ML estimates

Li2InIO6 (space group R-3) by ML-r2SCAN shifted to the HSE06 gap → refractive index along the c axis at 589 nm 1.92
TiTeSe (space group P3m1) by ML-r2SCAN+rVV10 → small-sphere absorption in water over the 400–700 nm range 14.6 μm²/μm³
Ga8P8Zn2Zr7 (space group P-3m1, no. 164) by ML-r²SCAN → reflectivity at the dip 45.3 %
Ga4IrPd3Yb2 (space group P-4m2, no. 115) by ML-r²SCAN → ε2 at 3 eV excluding the intraband (Drude) term 7.07